ML estimates for materials that may not exist

## amorphous HfO2-SiO2-Al2O3-ZrO2 (molar ratio 76.3:15.5:3.1:5.2)
ML-r2SCAN results
remark: a learned potential made the glass
DC dielectric constant: 15.8

## silver containing dissolved magnesium at 550 kelvin
ML-r2SCAN results
grain boundary segregation free energy: -0.14 eV

## BaMg2OsH8 (barium magnesium osmium hydride) (space group P42/mmc), (001) facet, from the bulk band edges
ML-r2SCAN results
ionization potential (IP): 4.28 eV

## La0.7Si0.3TeN0.43/GaN interface
ML-r²SCAN with hybrid band edges results
remark: a learned potential made the glass; this method failed a lab check
ΔE_c (barrier for electrons): 0.96 eV

## β-Al0.75In0.5Ga0.75O3/β-In0.5Ga1.5O3 interface grown on β-Ga2O3(−201)
an ML model of a dielectric-dependent hybrid+SOC results
remark: this method failed a lab check
conduction band discontinuity ΔE_c (positive if higher in the second layer): -0.37 eV

## Y2HfO5 (yttrium hafnium oxide) (space group P21/c), Va_O
ML-HSE06 results
remark: further charges may be stable
transition level ε(0/-1) measured from the VBM: 5.28 eV

## TiC (titanium carbide) (space group P-6m2)
ML-PBEsol+SOC results
bulk resistivity at room temperature: 18.7 μΩ-cm

## K6TeO6 (space group R-3), (01-12) surface, from the bulk band edges
ML-HSE06 results
ionization potential (IP): 3.47 eV

## PrHgTl intermetallic (space group P63/mmc), migration of the Tl interstitial, path: the easiest
ML-r²SCAN on a learned potential's paths results
migration barrier E_m: 0.23 eV

## tetragonal CsAgO(110)/tetragonal YPO4(100)
ML-r²SCAN+rVV10 results
remark: this method failed a lab check
work of separation: 0.59 J m-2

## Cu3Au(111) on SiC(10−10) (4H structure)
ML-r²SCAN+rVV10 with HSE06 band edges results
n-type Schottky barrier: 1.79 eV

## CuTe3 (copper telluride) (space group Im-3m)
ML-r²SCAN+rVV10 results
ΔE_f: 0.03 eV atom⁻¹